Rough figures, taken from calculations and perturbed at random

Calculations on C on O's site next to interstitial Cu in monoclinic HfO2 [P21/c] with approximate DFT-HSE06 (remark: C_O–Cu_i(+5) may not be converged; the host may rearrange around C_O–Cu_i(+4); a level of C_O–Cu_i may be missing) yield a transition level above valence band (+5/+4) of 2.47 eV.
With approximate DFT-HSE06, we obtain for the N–B complex (N(i)–B(Ga)) in wurtzite GaN [P6_3mc] a transition level above valence band (+1/0) of 1.34 eV.
Calculations on the C–Te complex (C(i)–Te(Si)) in diamond cubic Si with approximate DFT-HSE06 (remark: the host may rearrange around Te_Si–C_i(+1)) yield a transition level above valence band (+2/+1) of 0.56 eV.
With approximate DFT-HSE06, we obtain for the vacancy–Ge complex (V(Si)–Ge(Si)) in α-quartz SiO2 [P3_221] (remark: Ge_Si–v_Si(-1) may not be converged; Ge_Si–v_Si(-2) can rearrange into a lower defect; Ge_Si–v_Si(-2) may not be converged; Ge_Si–v_Si can rearrange into a lower defect) a transition level above valence band (-1/-2) of 5.02 eV.
With approximate DFT-HSE06, we obtain for F on S's site next to P on S's site in 2H-MoS2 [P63/mmc] (remark: F_S–P_S(-2) has its parts in two layers; at or just beyond a band edge in HSE06) a transition level above valence band (-1/-2) of 1.69 eV.
Calculations on P on Si's site next to Si on N's site in beta-Si3N4 [P63/m] with approximate DFT-HSE06 (remark: P_Si–Si_N(-1) can rearrange into a lower defect; P_Si–Si_N(-2) can rearrange into a lower defect; P_Si–Si_N can rearrange into a lower defect) yield a transition level above valence band (-1/-2) of 4.42 eV.
Calculations on N on O's site next to interstitial H in rhombohedral LaAlO3 [R-3c] with approximate DFT-HSE06 (remark: the host may rearrange around N_O–H_i(+2)) yield a transition level above valence band (+2/0) of 1.53 eV.
With approximate DFT-HSE06, we obtain for the Si–As complex (Si(Ge)–As(Ge)) in argutite (GeO2) a transition level above valence band (+1/-1) of 3.12 eV.
Calculations on the Ti–B complex (Ti(Mg)–B(Mg)) in rock-salt MgO with approximate DFT-HSE06 (remark: B_Mg–Ti_Mg can rearrange into a lower defect) yield a transition level above valence band (+3/+2) of 3.09 eV.
Calculations on Ca on Al's site next to Ge on Al's site in alpha-Al2O3 [R-3c] with approximate DFT-HSE06 (remark: some electrons of Ca_Al–Ge_Al(-3) may be the host's own) yield a transition level above valence band (-2/-3) of 8.19 eV.
With approximate DFT-HSE06, we obtain for the O–N complex (O(i)–N(i)) in 4H-SiC [P6_3mc] (remark: N_i–O_i can rearrange into a lower defect; the host may rearrange around N_i–O_i(+1)) a transition level above valence band (+1/-1) of 1.74 eV.
Calculations on Be on B's site next to C on B's site in h-BN [P63/mmc] with approximate DFT-HSE06 yield a transition level above valence band (0/-1) of 4.69 eV.
Calculations on the Te–Si complex (Te(As)–Si(Al)) in zinc-blende AlAs [F-43m] with approximate DFT-HSE06 yield a transition level above valence band (+2/0) of 0.86 eV.
Calculations on the vacancy–Sn complex (V(Ga)–Sn(In)) in ZnGaInO4 [P2/m] (atomically ordered alloy) with approximate DFT-HSE06 (remark: Sn_In–v_Ga(+2) can rearrange into a lower defect; the host may rearrange around Sn_In–v_Ga(+2); the host may rearrange around Sn_In–v_Ga(+1)) yield a transition level above valence band (+2/+1) of 0.43 eV.
Calculations on Zn vacancy in ZnTe [F-43m] with approximate DFT-HSE06 yield a transition level above valence band (-1/-2) of 0.68 eV.
With approximate DFT-HSE06, we obtain for C on O's site next to W on Hf's site in HfZrO4 [Pc] (an ordered alloy) (remark: some electrons of C_O–W_Hf(-4) may be the host's own) a transition level above valence band (-2/-4) of 5.18 eV.